Estimates, from a fitted model

For each compound: ML-estimated mean atomic volume [Å³]; ML-estimated Young modulus [GPa]
CoPd0.3Rh0.7, 12.79 233
EuY0.2Bi1.8IO4, 18.46 80
VMo9HfK3O44, 17.26 35.5
WMnBa2S6, 24.0 61
NaH6Te4N2Cl (#29), 18.32 19.1
HgB6Rh12 (#166), 11.88 222
CsZn5P2O10F, 13.53 88
MoNd3O7, 14.09 153